Values estimated by a neural network for known or invented materials (not calculations)

At the ML-DFT (r2SCAN) level, Ba2SrGe12O27 in C2 shows a CBM effective mass of 0.40 mₑ.
According to ML-DFT (r2SCAN), a (10-11) slab of Ta8Pt2C7 in P-3m1 has a vacuum work function of 3.89 eV.